A fitted model's guesses for known or invented materials (not calculations)

Ti2Zr3N4 [C2/m], (301) surface; ML-DFT (r2SCAN); work function: 2.8 eV